Machine-learning estimates, not calculations

At the estimated r2SCAN+rVV10 level, the cubic SrZrO3(110)/tetragonal CdSiAs2(101) interface shows an ideal work of separation of 0.69 J/m2.